| compound | space group | method | remark | highest-frequency Γ mode without LO–TO splitting [cm^-1] |
|---|---|---|---|---|
| Li2CaSnS4 | I-4 | ML-HSE06 | without LO-TO splitting | 393 |
| K4Dy5MgBiSe4S8 | P21/m | ML-r²SCAN+rVV10 | without LO-TO splitting | 312 |
| C14H10IN3O2 | P-1 | ML-r2SCAN | without LO-TO splitting | 3195 |
| BaSrF4 | Pm | ML-r²SCAN+rVV10 | without LO-TO splitting | 342 |
| Ag2HgSnSSe3 | Imma | ML-r²SCAN+rVV10 | without LO-TO splitting | 304 |
| Mn3Zn8ReH32 | C2/m | ML-r²SCAN+U | without LO-TO splitting | 2327 |
| scandium trichloride | P63/m | ML-r2SCAN | without LO-TO splitting | 348 |
| Ra5As3H | P63/mcm | ML-r²SCAN+rVV10 | without LO-TO splitting | 536 |
| Ba2ScZrO6 | Fm-3m | ML-r2SCAN | without LO-TO splitting | 700 |
| AgTiF6 | P21 | ML-r²SCAN+U | without LO-TO splitting | 660 |
| Cs4Au6S5 | P31m | ML-r²SCAN+rVV10 | without LO-TO splitting | 363 |
| InIr3 | Pm-3m | ML-r2SCAN | without LO-TO splitting | 185 |
| MgSe | F-43m | ML-r²SCAN+rVV10 | without LO-TO splitting | 278 |
| AgMnSnSe4 | Imma | ML-r2SCAN | without LO-TO splitting | 243 |
| Rb2SrV4O12 | P4/nbm | ML-r2SCAN | without LO-TO splitting | 995 |
| Ba2Ti2O5 | C2 | ML-r²SCAN+U | without LO-TO splitting | 669 |